Surrogate-model predictions

crystal, system, method, remark, E_C − ε(+2/+1) [eV]
2H-AlN, B occupying one Al site in the first coordination shell of Mn substituting for Al, ML-predicted HSE06, shallow levels aren't counted, 4.76